Approximate values: calculated results with some random noise added.

Method: approximate hybrid DFT (HSE06); property: dopant energy at the interface relative to that in bulk Si0.75Ge0.25; structure: a substitutional Sb impurity (Ge or Si site) at the Si0.75Ge0.25-on-Si(001) interface (2D concentration of 1.69×10¹⁴ atoms per cm²) (remark: the alloy is an ordered stand-in); value: 0.0 eV.
We report the approximate DFT (r2SCAN) activation energy for diffusion for Ti-vacancy-assisted migration of Ti-site Ta in hcp titanium as 3.08 eV.
The approximate DFT (r2SCAN) value of the valence band offset of Al0.5Ga0.5As with respect to GaAs for the interface between Al0.5Ga0.5As and the GaAs(001) substrate is -0.17 eV.
With approximate hybrid DFT (HSE06), the dopant energy at the interface relative to that in bulk GaN for H as an interstitial at the interface of AlN on GaN(0001) (2.85×10¹⁴ per cm²) is -0.1 eV.
